Surrogate-model predictions for known or invented materials (not first-principles results)

We ran ML-r²SCAN+rVV10 with HSE06 band edges on NiAl(110) on top of ZnWO4(010) (wolframite structure) and found that its Φ_Bn is 0.41 eV.
When the interface of NaNbO3 with Ba0.5Sr0.5ZrO3, strained to SrSnO3 (001) is calculated with an ML model of a dielectric-dependent hybrid + SOC (remark: this method failed a lab check), the valence band offset E_v(first layer) − E_v(second layer) is 0.59 eV.